{"formula": "BaSrGa7Pt", "sg": "Imm2", "xc": "ML-r²SCAN", "predicted band gap E_g [eV]": 0.00}